Crystal & Symmetry & System & Functional & Defect formation energy [eV] \\
\hline
magnesium selenide & Pnma, #62 & neutral Se vacancy, Se-rich chemical potentials & ML-r2SCAN+D4 & 4.1 \\